| Compound | Space group | Theory | Birefringence Δn |
|---|---|---|---|
| MgO2 | Pa-3, cubic | ML-DFT-HSE06 | 0.01 |
| Sr2Mg3S5 | Pmn2_1, orthorhombic | ML-r2SCAN and r2SCAN+rVV10 | 0.03 |
| LiBaBS3 | P-1, triclinic | ML-r2SCAN and PBEsol+U | 0.25 |
| MgZn3Cd12Te16 | P3, trigonal | ML-DFT-r2SCAN | 0.01 |
| Fe7CrW12O48 | R3 | ML-DFT-HSE06 | 0.02 |
| Bi2Sn2O7 | P4mm | ML-r2SCANh, of the electrons alone, at long wavelengths | 0.05 |
| NaTcO4 | R3 | ML-DFT-HSE06 | 0.01 |
| RbSmTeRuS3 | R-3m, rhombohedral | ML-r2SCAN and r2SCAN+rVV10 | 1.08 |
| V7TaO20 | P1 | ML-r2SCAN, of the electrons alone, at long wavelengths | 0.30 |
| Ag3TaSe3O | R3m, rhombohedral | ML-DFT-HSE06 | 0.06 |
| Be2(AlO3)(OH) | Pbca, orthorhombic | ML-r2SCAN, of the electrons alone, at long wavelengths | 0.02 |
| KScSiTe4 | P2_1, monoclinic | ML-DFT-HSE06 | 0.51 |
| SmCuS2 | P2_1/c, monoclinic | ML-DFT-r2SCAN | 0.14 |
| Ba2SnIrO6 | P2_1/c, monoclinic | ML-DFT-HSE06 | 0.09 |
| Ba4In2O7 | P6_3/mmc, hexagonal | ML-DFT-HSE06 | 0.03 |
| PbLaCuS3 | Pnma | ML-DFT-HSE06 | 0.10 |
| HfSe2O8 | P2_13, cubic | ML-r2SCANh, of the electrons alone, at long wavelengths | 0.00 |
| distorted antiperovskite Ca3AsN | - | ML-DFT-r2SCAN | 0.01 |
| Hf2N2S | Immm, orthorhombic | ML-DFT-r2SCAN | 0.38 |
| Cd4MnS5 | C2/m | ML-DFT-HSE06 | 0.02 |
| CuCd2AlS4 | I-42m, tetragonal | ML-r2SCAN, of the electrons alone, at long wavelengths | 0.04 |
| HgBeS2 | Pmn21 | ML-DFT-HSE06 | 0.16 |
| ordered Sr3As0.5P1.5 | R3, rhombohedral | ML-DFT-HSE06 | 0.03 |
| Mg5I2O12 | P1, triclinic | ML-DFT-HSE06 | 0.04 |